Estimates for ideal, clean interfaces

crystal	method	remark	work of separation [J/m²]
SrPd5 (10-10) (P6/mmm) on a Nd2O2S (0001) (P-3m1) substrate	ML-estimated r2SCAN+rVV10	this method failed a lab check: work of separation	1.36
Mo3Si (100) (Pm-3n) on a LaRu2 (100) (Fd-3m) substrate	ML-estimated r2SCAN+rVV10	-	4.37
TmAu (100) (Pm-3m) on a Ca3BN3 (110) (P4/mmm) substrate	ML-estimated r2SCAN+rVV10	this method failed a lab check: work of separation	1.65
NdPt2 (111) (Fd-3m) on a TiAl (001) (P4/mmm) substrate	ML-estimated r2SCAN+rVV10	-	3.89
CeO2 (110) (Fm-3m) on a BaAu2O4 (112) (I41/a) substrate	ML-estimated r2SCAN+rVV10	-	1.7
Pm-3m YZn(100) on Fm-3m Ag(100)	ML-estimated r2SCAN+rVV10	-	2.35
Cr (110)/MoB2 (01−12) stack	ML-estimated r2SCAN+rVV10	this method has passed no lab check, and failed one on pairs that react	4.1
ScAl3 (111) (Pm-3m) on a LaB6 (111) (Pm-3m) substrate	ML-estimated r2SCAN+rVV10	-	2.82
NaInS2 (10-14) (R-3m) on a ZnS (110) (F-43m) substrate	ML-estimated r2SCAN+rVV10	-	0.6
Rh (100) (Fm-3m) on a NbN (10-11) (P-6m2) substrate	ML-estimated r2SCAN+rVV10	-	4.77
TiW (110) (Fd-3m) [bcc (110)] on a Pd3B (001) (Pnma) substrate	ML-estimated r2SCAN+rVV10	-	4.42
MgAg (100) (Pm-3m) on a CuInSe2 (110) (I-42d) substrate	ML-estimated r2SCAN+rVV10	this method failed a lab check: work of separation	1.23
Fe (110)/C-terminated W2C (110) stack	ML-estimated r2SCAN+rVV10	this method has passed no lab check, and failed one on pairs that react	3.73
Pt (111)/Hf-terminated HfB2 (0001) stack	ML-estimated r2SCAN+rVV10	this method has passed no lab check, and failed one on pairs that react	6.34
I41md NbAs(001) on Pm-3m Ni3Ge(100)	ML-estimated r2SCAN+rVV10	-	5.11
Li (110)/YSi (010) stack	ML-estimated r2SCAN+rVV10	this method has passed no lab check, and failed one on pairs that react	1.24